Machine-learning estimates, not calculations

[ML-predicted HSE06] 4H-SiC, one Re atom in place of a host C atom immediately neighbouring an extra C atom between lattice sites: binding energy (positive if they attract) (between neutral defects) = 3.03 eV